{"compound": "Hf0.6Si0.25Ti0.11B0.04O1.57N0.28 glass", "method": "ML-r2SCAN+rVV10", "remark": "a learned potential made the glass", "mass density ρ_m [g/cm³]": 7.03}
{"compound": "Ga0.6Si0.4O0.85N0.57 glass", "method": "ML-r2SCAN+rVV10", "remark": "a learned potential made the glass", "mass density ρ_m [g/cm³]": 4.12}
{"compound": "amorphous Si60Ba32Zr8 oxide", "method": "ML-r2SCAN+rVV10", "remark": "a learned potential made the glass", "mass density ρ_m [g/cm³]": 3.77}
{"compound": "TiO2-Lu2O3-ZrO2 glass (25.8 mol% Lu2O3 and 22.6 mol% ZrO2, balance TiO2)", "method": "ML-r2SCAN+rVV10", "remark": "a learned potential made the glass", "mass density ρ_m [g/cm³]": 6.53}
{"compound": "amorphous Hf45Si31Al24 oxide", "method": "ML-r2SCAN+rVV10", "remark": "a learned potential made the glass", "mass density ρ_m [g/cm³]": 5.82}
{"compound": "Te90Se8Ge2 glass", "method": "ML-r2SCAN+rVV10", "remark": "a learned potential made the glass", "mass density ρ_m [g/cm³]": 5.65}
{"compound": "In2O3-ZnO-WO3 glass (19.8 mol% ZnO and 14.9 mol% WO3, balance In2O3)", "method": "ML-r2SCAN+rVV10", "remark": "a learned potential made the glass", "mass density ρ_m [g/cm³]": 6.87}
{"compound": "In2O3-Ga2O3-SiO2 glass (29.1 mol% SiO2 and 21.4 mol% Ga2O3, balance In2O3)", "method": "ML-r2SCAN+rVV10", "remark": "a learned potential made the glass", "mass density ρ_m [g/cm³]": 5.72}